crystal, symmetry, case, theory, remark, result
Pd(001)/KCl(001) interface, -, -, ML-r²SCAN+rVV10 with HSE06 band edges, -, n-type barrier height 2.82 eV
RbBeN, P21/c, N vacancy, ML-DD-RSH-CAM, further charges may be stable, trap level Et − Ev (1+/0) 3.30 eV
BaSrHg2Pd2F12, P2/m, -, ML-DFT (r2SCAN), -, estimated band gap Eg 1.57 eV
InSiP3, Pnma, substitutional Ge impurity at the P site, ML-hybrid DFT (HSE06), further charges may be stable, trap level Et − Ev (0/1−) 0.01 eV